Estimates, from a fitted model

For each compound: ML-estimated energy gap [eV]; ML-estimated Debye temperature [K]; ML-estimated bulk modulus [GPa]; ML-estimated thermal conductivity [W/(m K)]
monoclinic VNa5O5 [C2/c, no. 15], 3.26 420 52 2.14
Br6Cl2Hg3Mn3Te2, 2.60 130 22 0.482
Ag0.9Li0.1ScO2, 4.00 370 130 4.51
Cs2MoCl5O, 1.65 130 12 0.55
FeBr3O9, 2.47 270 33 2.47
Sn2Ge2TeSe3, 0.69 180 36 0.67
AgScBaSe3, 1.75 230 51 0.96
SrRh2O4, 1.69 420 170 5.2
ScNaAs2S6, 2.12 250 26 1.22
Rh0.536Fe0.134S2, 1.11 400 90 5.7
InSb0.77As0.23, 0.13 210 50 6.0
Na8Zn16.4Cu1.6Sb28, 0.58 210 42 1.43
TaDyBaSe2O9, 4.13 310 58 1.51
tetragonal Se0.03Ti0.97O2 [I41/amd, no. 141], 3.20 600 180 8.5
Cs0.1Tl0.9As, 0.32 150 34 0.75
K2MgW2O6, 1.30 430 130 5.2
BaAg2S4Si, 2.40 220 50 0.54
BaRbCO3F, 6.24 270 44 1.17
LaKGeSe4, 2.46 180 22 0.93
RhNiLiO3, 1.76 450 140 5.4
Ta4Ge4PdS15, 0.94 250 43 1.28
KRb0.06Sb0.94S2, 1.89 180 18 1.23
Cs2Mo6PbCl18, 2.34 160 20 1.01
Sn0.1TeIn0.9, 0.67 170 32 0.64